Al4OsO6 [C2/m] was studied in ML-r2SCAN (remark: without LO-TO splitting), where its highest optical phonon frequency at Γ equals 875 cm⁻¹.